According to ML-r2SCAN+rVV10, Pb3Sb2S6 [C2/m] (at 300 K) has an upper cut-off frequency enclosing 90% of the integrated spectral thermal conductivity κ(ω) of 155 cm^-1.

At the ML-r2SCAN+U level, TiPd3O6 [Cmmm, orthorhombic] (absolute temperature 300 K) shows an upper cut-off frequency enclosing 90% of the integrated spectral thermal conductivity κ(ω) of 204 cm^-1.

According to ML-r²SCAN, RbTmGeO4 [Pnma, orthorhombic] (absolute temperature 300 K) has an upper cut-off frequency enclosing 90% of the integrated spectral thermal conductivity κ(ω) of 127 cm^-1.

At the ML-r²SCAN level, BeCd2In2Bi14O27 [Pmmm, orthorhombic] (absolute temperature 300 K) shows an upper cut-off frequency enclosing 90% of the integrated spectral thermal conductivity κ(ω) of 221 cm^-1.